compound  symmetry  case  theory  remark  result
NdBiHf2O7  Cc  -  ML-r²SCAN  -  static relative permittivity 46.1
TiMn2Ga5(001)  I4/mmm, tetragonal  -  ML-RPBE  -  DFT (RPBE) adsorption energy for S* -1.43 eV
rubidium fluoride (100)/neodymium oxytelluride (102)  -  -  ML-r2SCAN+rVV10  this method failed a lab check  separation work 0.66 J/m2
Hf2Zr3Si10  P6/mmm  (10-15) surface  ML-r²SCAN  -  E_surf 1.52 J/m2
Ba2La20Zn3O10  P1  -  ML-r²SCAN  -  bulk resistivity at room temperature 188 μΩ cm
TiGeSe3S  Cmc21  -  ML-HSE  -  predicted energy band gap 0.90 eV
amorphous SiO2/HfO2 stack with an oxide layer whose cations are 75% lead and 25% praseodymium  -  -  ML-r²SCAN  a learned potential made the glass; this method failed a lab check; the HfO2 is largely crystalline  change in threshold voltage -0.842 V
La6Sc6Ir21Ru4  Cmc21  -  ML-r²SCAN  -  bulk resistivity at room temperature 119 μΩ cm